- ScGaS₃ (Pnma, No. 62): ML-r²SCAN+rVV10 n-type DOS effective mass 3.1 m_e
- Cs2Rb4CoSe4 (P3m1): ML-r²SCAN+rVV10 n-type DOS effective mass 3.3 m_e
- Cs₂SF₄ (I4/mmm, No. 139): ML-r²SCAN+rVV10 n-type DOS effective mass 2.67 m_e
- KZn(AlH₄)₃ (R3, No. 146): ML-r2SCAN n-type DOS effective mass 1.65 m_e
- Na2(H2O2)(PF6)2 (R3): ML-r²SCAN+rVV10 n-type DOS effective mass 2.02 m_e
- Ca₄Hf₃SeN₆ (Pnnm, No. 58): ML-r2SCAN n-type DOS effective mass 0.66 m_e
- Cs₂KGdBr₆ (Fm3̄m, No. 225): ML-r²SCAN+rVV10 n-type DOS effective mass 27 m_e
- Cs₂Zn₂US₆ (C2/m, No. 12): ML-r²SCAN+rVV10 n-type DOS effective mass 20.6 m_e
- Cu₃Sc₂AlO₆ (C2/m, No. 12): ML-r2SCAN n-type DOS effective mass 1.46 m_e
- La₅Mn₃Sn₃MoO₂₃ (P4₂nm, No. 102): ML-r²SCAN+U n-type DOS effective mass 3.9 m_e
- Li6CdO4 (P42/nmc): ML-r2SCAN n-type DOS effective mass 0.56 m_e
- Ge6H10N4O6 (C2/c): ML-r²SCAN+rVV10 n-type DOS effective mass 1.26 m_e
- Rb₂In₂Br₃F₆ (P1, No. 1): ML-r2SCAN n-type DOS effective mass 4.6 m_e
- C₅H₃CuBrNO₃S (C2/c, No. 15): ML-r²SCAN+rVV10 n-type DOS effective mass 7.4 m_e
- ZrSiTe₃Se (Cmc2₁, No. 36): ML-r²SCAN+rVV10 n-type DOS effective mass 0.96 m_e
- Ce₄Si₂H₃N₉ (Cc, No. 9): ML-r2SCAN n-type DOS effective mass 20.7 m_e